{"formula": "solid solution of arsenic in gold at a temperature of 650 K", "xc": "ML-DFT-r2SCAN", "grain boundary segregation free energy [eV]": -0.38}
{"formula": "B in Rh at 500 K", "xc": "ML-DFT-r2SCAN", "grain boundary segregation free energy [eV]": -1.21}
{"formula": "solid solution of antimony in nickel at a temperature of 450 K", "xc": "ML-DFT-r2SCAN", "grain boundary segregation free energy [eV]": -0.76}
{"formula": "solid solution of rhenium in tungsten at a temperature of 700 K", "xc": "ML-DFT-r2SCAN", "grain boundary segregation free energy [eV]": -0.55}
{"formula": "Rh in Pt at 900 K", "xc": "ML-DFT-r2SCAN", "grain boundary segregation free energy [eV]": 0.06}
{"formula": "solid solution of manganese in iridium at a temperature of 750 K", "xc": "ML-DFT-r2SCAN", "grain boundary segregation free energy [eV]": -0.15}
{"formula": "Na in Au at 650 K", "xc": "ML-DFT-r2SCAN", "grain boundary segregation free energy [eV]": -0.23}
{"formula": "solid solution of tantalum in ruthenium at a temperature of 750 K", "xc": "ML-DFT-r2SCAN", "grain boundary segregation free energy [eV]": -0.25}
{"formula": "Pd in Ru at 550 K", "xc": "ML-DFT-r2SCAN", "grain boundary segregation free energy [eV]": -0.39}
{"formula": "solid solution of iron in platinum at a temperature of 550 K", "xc": "ML-DFT-r2SCAN", "grain boundary segregation free energy [eV]": 0.08}
{"formula": "solid solution of hydrogen in tantalum at a temperature of 900 K", "xc": "ML-DFT-r2SCAN", "grain boundary segregation free energy [eV]": -0.58}
{"formula": "solid solution of lead in palladium at a temperature of 900 K", "xc": "ML-DFT-r2SCAN", "grain boundary segregation free energy [eV]": -0.31}
{"formula": "solid solution of barium in molybdenum at a temperature of 400 K", "xc": "ML-DFT-r2SCAN", "grain boundary segregation free energy [eV]": -2.55}
{"formula": "Mg solute in hcp Co at 400 K", "xc": "ML-DFT-r2SCAN", "grain boundary segregation free energy [eV]": -0.49}
{"formula": "Cl solute in hcp Co at 500 K", "xc": "ML-DFT-r2SCAN", "grain boundary segregation free energy [eV]": -1.13}
{"formula": "solid solution of zinc in silver at a temperature of 850 K", "xc": "ML-DFT-r2SCAN", "grain boundary segregation free energy [eV]": -0.14}
{"formula": "solid solution of titanium in nickel at a temperature of 800 K", "xc": "ML-DFT-r2SCAN", "grain boundary segregation free energy [eV]": -0.38}
{"formula": "solid solution of tellurium in tantalum at a temperature of 500 K", "xc": "ML-DFT-r2SCAN", "grain boundary segregation free energy [eV]": -0.96}
{"formula": "W in Al at 700 K", "xc": "ML-DFT-r2SCAN", "grain boundary segregation free energy [eV]": -0.35}
{"formula": "solid solution of ruthenium in aluminum at a temperature of 800 K", "xc": "ML-DFT-r2SCAN", "grain boundary segregation free energy [eV]": -0.47}
{"formula": "solid solution of indium in iridium at a temperature of 600 K", "xc": "ML-DFT-r2SCAN", "grain boundary segregation free energy [eV]": -0.80}
{"formula": "solid solution of boron in tantalum at a temperature of 700 K", "xc": "ML-DFT-r2SCAN", "grain boundary segregation free energy [eV]": -2.59}
{"formula": "solid solution of magnesium in molybdenum at a temperature of 550 K", "xc": "ML-DFT-r2SCAN", "grain boundary segregation free energy [eV]": -0.53}
{"formula": "solid solution of niobium in aluminum at a temperature of 750 K", "xc": "ML-DFT-r2SCAN", "grain boundary segregation free energy [eV]": -0.37}
{"formula": "solid solution of technetium in copper at a temperature of 700 K", "xc": "ML-DFT-r2SCAN", "grain boundary segregation free energy [eV]": -0.30}
{"formula": "solid solution of yttrium in ruthenium at a temperature of 800 K", "xc": "ML-DFT-r2SCAN", "grain boundary segregation free energy [eV]": -1.09}
{"formula": "Te in Rh at 450 K", "xc": "ML-DFT-r2SCAN", "grain boundary segregation free energy [eV]": -0.95}
{"formula": "Os in Ni at 400 K", "xc": "ML-DFT-r2SCAN", "grain boundary segregation free energy [eV]": -0.17}
{"formula": "solid solution of oxygen in ruthenium at a temperature of 800 K", "xc": "ML-DFT-r2SCAN", "grain boundary segregation free energy [eV]": -1.42}
{"formula": "solid solution of thallium in nickel at a temperature of 650 K", "xc": "ML-DFT-r2SCAN", "grain boundary segregation free energy [eV]": -0.97}
{"formula": "solid solution of platinum in iridium at a temperature of 550 K", "xc": "ML-DFT-r2SCAN", "grain boundary segregation free energy [eV]": -0.33}
{"formula": "solid solution of arsenic in aluminum at a temperature of 450 K", "xc": "ML-DFT-r2SCAN", "grain boundary segregation free energy [eV]": -0.50}